Surrogate-model predictions

diamond cubic Si (Fd-3m), nearest-neighbour configuration of an interstitial Cl atom and a single H interstitial by ML-estimated HSE06 => binding energy (positive if they attract) (Cl_i(+1) + H_i(-1) → Cl_i–H_i(0)) 1.72 eV